- NaYCoWO6 in P21, No. 4, migration of the sodium vacancy, ion charge: 2, path: the easiest: ML-r2SCAN on a learned potential's paths migration barrier 1.16 eV